Machine-learning estimates, not calculations

With surrogate r²SCAN+rVV10, we obtain for ZnSnAs2(100) with a CdGeAs2(100) overlayer a separation work of 0.95 J m-2.